Estimates, from a fitted model

For each compound: ML-estimated elastic constant c11 [GPa]; ML-estimated volume per atom [Å³]; ML-estimated Vickers hardness [GPa]; ML-estimated enthalpy of formation from the elements [eV/atom]
Ge0.97Sn0.03F4: 24, 15.5, 1.85, -2.50
Fm-3m Be0.3Ni0.7O: 340, 8.6, 8.3, -1.76
Ni2HoP2C: 280, 13.0, 8.0, -0.77
TaPtV: 390, 15.5, 7.8, -0.42
Ga3O: 120, 16.6, 2.85, -0.76
RhAu3: 210, 16.0, 1.37, 0.08
Ba5As3O12F: 100, 17.1, 3.37, -2.73
CsKBr2: 33, 40, 0.109, -2.07
TlAs: 69, 29, 1.27, 0.00
CPd: 220, 11.5, 6.7, 0.23
GaFeI6: 21, 39, 0.95, -0.47
AgCsFeI4: 19, 40, 0.76, -0.77
Ba2B4PdF20: 39, 13.4, 2.75, -3.07
Fe0.43Ni0.57: 230, 11.5, 1.89, -0.06
Rb2AgBiCl6 (rubidium silver bismuth chloride): 43, 30, 0.77, -1.48
Ni4LaSb12: 160, 23, 5.1, -0.32